Neural-network predictions for real and hypothetical materials (not simulated directly)

Crystal & Space group & Theory & Estimated minimum direct band gap [eV] \\
\hline
FrTeOF3 & P42/n & ML-r²SCAN & 4.91 \\